formula & theory & remark & result \\
\hline
amorphous Sr54Si46 oxynitride with 12% N & ML-HSE06 hybrid DFT & a learned potential made the glass & predicted band gap (tail states included) 4.27 eV \\
non-crystalline Si$_{0.68}$Al$_{0.21}$Sc$_{0.11}$O$_{1.12}$N$_{0.48}$ & ML-HSE06 hybrid DFT & a learned potential made the glass & predicted band gap (tail states included) 4.34 eV \\
non-crystalline 48SrO-43SiO$_2$-9TiO$_2$ (mol%) & ML-r2SCAN meta-GGA & a learned potential made the glass & predicted band gap (tail states included) 3.65 eV \\
amorphous Al79Si18Sc3 oxide & ML-r2SCAN meta-GGA & a learned potential made the glass & predicted band gap (tail states included) 4.29 eV \\
non-crystalline Al$_{0.75}$Y$_{0.25}$O$_{1.091}$N$_{0.273}$ & ML-HSE06 hybrid DFT & a learned potential made the glass & predicted band gap (tail states included) 4.16 eV \\
non-crystalline Si$_{0.77}$Sr$_{0.23}$O$_{0.979}$N$_{0.527}$ & ML-r2SCAN meta-GGA & a learned potential made the glass & predicted band gap (tail states included) 3.38 eV \\
amorphous Si50Mg34Al8La8 oxide & ML-HSE06 hybrid DFT & a learned potential made the glass & predicted band gap (tail states included) 5.54 eV \\
non-crystalline Sc$_{16}$As$_4$Se$_{62}$Sb$_{18}$ & ML-r2SCAN+D3 & a learned potential made the glass & predicted bandgap without tail states 1.53 eV \\